Estimates from a network trained on simulations (not calculations)

[ML-DFT-r2SCAN] Tm2Ti2Zn2Ag4Se8S3 in C2/c: ε_ionic = 11.2
[ML-DFT-r2SCAN] grossite CaAl4O7: ε_ionic = 5.3
[ML-r²SCAN+U] Gd2Ti4O11 in C2/c: ε_ionic = 22.0
[ML-r²SCAN and r²SCAN+rVV10] monoclinic Ca2P2Se6 in #14: ε_ionic = 4.9
[ML-DFT-r2SCAN] monoclinic cadmium gallium telluride CdGa4Te7 in #15: ε_ionic = 4.14
[ML-DFT-r2SCAN] monoclinic cesium hafnium tungsten oxide Cs2HfW3O12 in #9: ε_ionic = 28.0
[ML-DFT-r2SCAN] cubic Mg3Sc2Si3O12 in #230: ε_ionic = 14.8
[ML-DFT-r2SCAN] Na2ZnSi2O6 in Fdd2: ε_ionic = 3.51